# Values estimated by a neural network

PrOCl (001) on ZnSe (110) was studied in ML-r²SCAN+rVV10 with HSE06 band edges (remark: 4f levels left out), where its VBO (PrOCl − ZnSe) equals -1.8 eV.
Within ML-HSE, the point defect Br_Se in orthorhombic strontium yttrium erbium selenide (SrYErSe₄) in Pna2₁, orthorhombic (remark: further charges may be stable; 4f levels left out) is found to have a (+/0) charge transition level above the VBM of 2.1 eV.
The point defect Mn_Ge in rhombohedral GeP₂Se₆ in R3, rhombohedral (at the allowed chemical potentials that minimize its formation energy) was studied in ML-r²SCAN+rVV10 with HSE06 band edges (remark: further charges may be stable), where its defect formation enthalpy with the Fermi energy at midgap equals 0.0 eV.
the interface between Cu₃Au (111) and Sc₂O₃ (110) (bixbyite type) was studied in ML-r²SCAN+rVV10 (remark: this method failed a lab check), where its work of separation equals 1.0 J/m^2.
Within ML-r²SCAN, monoclinic Ba₂B₄S₁₃ in P2₁/c, monoclinic is found to have an effective mass of holes of 4 m_0.
Interstitial Ca in SrCaGe in Pnma was studied in ML-DD-RSH-CAM (remark: further charges may be stable), where its (+/0) charge transition level above the VBM equals 0.8 eV.
a-SiO₂/(C,Lu)O_x/a-HfO₂ (C:Lu = 75:25 in the interlayer) was studied in ML-r²SCAN (remark: a learned potential made the glass; this method failed a lab check; the HfO2 is largely crystalline), where its ΔV_th equals -0.46 V.
Within ML-r²SCAN, a (101̄7)-oriented surface of rhombohedral Zr₆Ta₂NbSi₂N₇ in R3m, rhombohedral is found to have a specific surface energy of 1.8 J/m^2.
SrZn₂As₂ (101̄1) on Cu₃TaTe₄ (110) was studied in ML-r²SCAN+rVV10 with HSE06 band edges, where its VBO (SrZn₂As₂ − Cu₃TaTe₄) equals 0.8 eV.
Within ML-r²SCAN+rVV10, In29Se7S22 in Pca21 is found to have an average electron effective mass of 0.8 m_0.
W on Nb's site in Mg2NbN3 in C2/c was studied in ML-HSE (remark: further charges may be stable), where its (0/-) charge transition level above the VBM equals 2.4 eV.
Within ML-r²SCAN+rVV10, a (112)-oriented surface of orthorhombic zirconium hafnium arsenide (ZrHfAs) in Pnma, orthorhombic is found to have a vacuum work function of 3.8 eV.